Within ML-r2SCAN+rVV10 with HSE06 band edges, Fddd RuAl2(111) on P-4m2 Ga2AsP(001) [zincblende (100)] is found to have a valence-band edge of RuAl2 above that of Ga2AsP of 1.0 eV. a cubic Sc2O3(100)/hexagonal MgTe(11-20) junction, coincidence cell 3 was studied in ML-r2SCAN+rVV10 with HSE06 band edges, where its valence-band edge of Sc2O3 above that of MgTe equals -2.3 eV. Within ML-r2SCAN+rVV10 with HSE06 band edges, a rhombohedral AlF3(01-12)/tetragonal Si3Ge(210) [diamond structure (310)] junction is found to have a valence-band edge of AlF3 above that of Si3Ge of -7.2 eV. Within ML-r2SCAN+rVV10 with HSE06 band edges, a cubic NiO(100)/cubic Cs2SnCl6(110) junction, coincidence cell 2 is found to have a valence-band edge of NiO above that of Cs2SnCl6 of 2.5 eV.